Estimates, from a fitted model

Columns: ML-estimated characteristic Debye temperature [K]; ML-estimated atomic volume Ω [Å³]; ML-estimated melting point T_m [K]; ML-estimated formation enthalpy [eV/atom]
Sn₂YbSb, 190 27.1 981 -0.55
Na₅GeP₃ (Pnma, #62), 320 23.0 1055 -0.52
SnAg2Te3, 140 32.1 830 -0.15
Cu₁₃Ge, 330 11.87 1194 0.00
EuGe₂Si₂, 310 21.1 1148 -0.41
AgCuZrS₃ (Pnma, #62), 230 19.66 1223 -1.0
CoNiTiO, 410 10.98 1673 -1.3
Fe₃F₄, 390 12.17 1182 -2.2
LuV2Pd20, 280 14.92 1561 -0.22
PO, 300 16.57 591 -1.6
TiTl₄, 110 24.9 756 0.00
Ta₀.₇₇₂₅V₀.₂₅₇₅Se₂, 200 21.6 1534 -0.9
BiRu₄As₁₂, 340 18.50 1335 -0.30
GaKPH₉N₆, 410 9.76 656 -0.43
PtBi₁.₇₅In₀.₂₅, 170 25.0 941 -0.27
Hg₃H₄Se₂O₁₁, 200 12.35 643 -0.80
Zr₅Sb₄, 290 22.1 2079 -0.9
Fe₄LaN₁₂, 510 11.37 1194 0.02
Ta0.32Hf0.68, 150 20.9 2231 -0.06
Bi₀.₁₆Sb₁.₈₄Te₃ (R3̄m, #166), 160 32.0 856 -0.13
Fe₂KP₂, 340 18.49 1404 -0.56
Bi₈Zn₅, 130 27.4 535 -0.04
Ag₃Al₇Yb, 360 17.72 1175 -0.22
SnBeSb2, 280 27.3 929 -0.01
La₀.₅₇Ce₀.₄₃Co₂P₂, 440 15.26 1688 -1.0
PRh₄B₄, 440 10.59 1667 -0.43
AlCaSb, 280 26.9 1377 -0.63
Ti₀.₉₆Ce₀.₁₀₀₇Sc₀.₀₀₅₃Al₀.₉₃₄, 480 17.31 1735 -0.39
FeZn₂BrO₃, 320 15.18 1378 -1.6
SCo₂As₂, 400 14.39 1274 -0.40
GdGeGa, 300 20.8 1453 -0.72
Co₂₄Er₄Ca₄As₃P₁₄, 440 13.28 1651 -0.77